Estimated by a model fitted to DFT

Task: estimate the ML-estimated HSE06 result for the N_i-N_i pair in monoclinic HfO2 (P21/c).
Answer: energy gain upon N_i(0) + N_i(0) → N_i–N_i(0) 1.87 eV